Every entry in this file is a machine-learned estimate of what the listed functional would return, not a calculated or measured result. Some random noise has been added.

With the ML-r2SCAN meta-GGA functional, the segregation energy (best interface site versus semiconductor bulk, negative values favour pile-up) for an interface between a-CaO and Si(001) containing one niobium atom in an interstitial position (remark: an idealized interface; a learned potential made the glass) works out to about 0.2 eV.
Property: interfacial dopant segregation energy; system: boron on the Si sublattice at the interface of Si(001) with an overlayer of CuSe₂ (remark: an idealized interface); ML-r2SCAN meta-GGA value: about -1.1 eV.
For a single antimony atom replacing Si at the plane of contact between WC and Si(111) (remark: an idealized interface), the segregation energy (minimum dopant energy over interface sites minus its energy within the semiconductor) expected from ML-r2SCAN meta-GGA is about -0.5 eV.
In this work, the segregation energy for an interstitial hydrogen atom where Cd meets Ge(001) (remark: an idealized interface) at the ML-r2SCAN meta-GGA level is about -0.68 eV.
The short answer is that the ML-r2SCAN meta-GGA interfacial segregation energy (energy at the preferred interface site, taking the semiconductor interior as zero) for the AuCu/Ge(110) heterointerface hosting indium on the Ge sublattice (remark: an idealized interface) is -1.0 eV.
In the ML-r2SCAN meta-GGA description of a single vanadium interstitial at an interface site in the HfSi/SiGe(110) stack (remark: an idealized interface), the segregation energy (final minus initial energy as the dopant leaves the semiconductor interior for the best interface site) is about -2.50 eV.
Question: For arsenic occupying one Si site at the boundary between Si(111) and a film of Er₅Si₃ (remark: an idealized interface), what is the bulk-to-interface segregation energy in ML-r2SCAN meta-GGA? Answer: about -1.0 eV.
